{"formula": "1L Bi₂Te₃/Ta (111)", "xc": "ML-r²SCAN+rVV10", "Wad (unrelaxed) [J m-2]": 4.2}
{"formula": "monolayer SnS2 on RuAl(110)", "xc": "ML-r²SCAN+rVV10", "Wad (unrelaxed) [J m-2]": 5.9}
{"formula": "1L h-BN/PdBi₂", "xc": "ML-r²SCAN+rVV10", "Wad (unrelaxed) [J m-2]": 0.3}
{"formula": "1L α-In₂Se₃ (tetrahedral In down)/TaS₂", "xc": "ML-r²SCAN+rVV10", "Wad (unrelaxed) [J m-2]": 0.3}
{"formula": "1L Bi₂Se₃/Au (110)", "xc": "ML-r²SCAN+rVV10", "Wad (unrelaxed) [J m-2]": 0.8}
{"formula": "monolayer HfSe2 on Cu(100)", "xc": "ML-r²SCAN+rVV10", "Wad (unrelaxed) [J m-2]": 0.9}
{"formula": "1L h-BN/Sc (0001)", "xc": "ML-r²SCAN+rVV10", "Wad (unrelaxed) [J m-2]": 1.5}
{"formula": "1L WSi₂N₄/Pb (111)", "xc": "ML-r²SCAN+rVV10", "Wad (unrelaxed) [J m-2]": 0.3}
{"formula": "1L GeSe/Pt₃Sn (111)", "xc": "ML-r²SCAN+rVV10", "Wad (unrelaxed) [J m-2]": 1.7}
{"formula": "1L MoSi₂N₄/Fe (110)", "xc": "ML-r²SCAN+rVV10", "Wad (unrelaxed) [J m-2]": 0.4}
{"formula": "1L SnS/1T-TaSe₂", "xc": "ML-r²SCAN+rVV10", "Wad (unrelaxed) [J m-2]": 0.4}
{"formula": "1L HfS₂/Rh (100)", "xc": "ML-r²SCAN+rVV10", "Wad (unrelaxed) [J m-2]": 2.0}